Note: every value here is a machine-learned estimate of the named method's result; none was calculated or measured. Some random noise has been added.

Q: What is the surrogate HSE06 neutral-pair binding energy for Mo at a site normally held by Sc with a single Sb atom replacing Sc as its nearest neighbour in bixbyite Sc2O3? A: 0.5 eV.
The predicted pair stabilization energy (energy saved by combining two neutral defects into a neutral complex) for one As atom in place of a host Si atom and an extra Mo atom between lattice sites in adjacent positions in the zircon, ZrSiO4 lattice, using surrogate HSE06, is 0.69 eV.
In the surrogate HSE06 description of an interstitial Nb atom and the Ru_i defect side by side in La2O3, the binding energy (separated minus paired, all defects neutral) is about 1.3 eV.
Based on surrogate HSE06, the pair dissociation energy (energy needed to split the neutral pair into isolated neutral defects) for Te occupying one Se site immediately neighbouring the Cr_W substitutional defect in bulk 2H-WSe2 is estimated at 0.4 eV.
According to surrogate HSE06, the neutral-state binding energy for substitutional Mg on the C site next to Na at a site normally held by C in C (Fd-3m) equals 4.5 eV.
When In2O3 (Ia-3) with an extra Ni atom between lattice sites sitting right next to one P atom in place of a host O atom (remark: all defects neutral) is treated with surrogate HSE06, the pair binding energy is about 1.84 eV.
Surrogate HSE06 puts the neutral complex binding energy for an interstitial Al atom adjacent to Se substituting for Te in ZnTe (F-43m) at about 0.3 eV.
If surrogate HSE06 is used for a pair of adjacent defects in monolayer MoSe2 comprising one Zr atom in place of a host Mo atom and the Ti adatom, the resulting neutral-pair binding energy (positive when the pair is more stable than its separate neutral parts) is 1.89 eV.
The short answer is that the surrogate HSE06 complex binding energy (sum of the two neutral formation energies minus that of the neutral pair) for the nearest-neighbour pair of the La_Sn substitutional defect and the Zr_i defect in litharge-type SnO is about 0.6 eV.
The surrogate HSE06 value of the pair stabilization energy (energy saved by combining two neutral defects into a neutral complex) for one Cl atom in place of a host S atom in the first coordination shell of O at a site normally held by S in bulk 2H-MoS2 is about 0.54 eV.
Applied to CdTe with Y occupying one Cd site sitting right next to an extra Zr atom between lattice sites, surrogate HSE06 gives the neutral complex binding energy as 0.53 eV.
In the case of the Na-on-Mo substitution with N at a site normally held by Se as its nearest neighbour in monolayer MoSe2, the association energy (energy released on pairing, with all species neutral) from surrogate HSE06 is about 0.98 eV.
Question: For Te substituting for O directly beside one Al atom in an interstitial position in tetragonal SrTiO3, what is the neutral complex binding energy in surrogate HSE06? Answer: 0.6 eV.
Using surrogate HSE06, we find that the defect-pair binding energy for a vacancy left by a missing As atom as a nearest neighbour of substitutional Si on the As site in BAs (remark: all defects neutral) is 0.6 eV.
For reference, the surrogate HSE06 pair binding energy for substitutional P on the As site immediately neighbouring a single Ti atom replacing Al in AlAs (remark: all defects neutral) is about 1.2 eV.
Evaluating the neutral complex binding energy for BAs (F-43m) with Sc occupying one B site sitting right next to S substituting for As with surrogate HSE06 gives 1.3 eV.
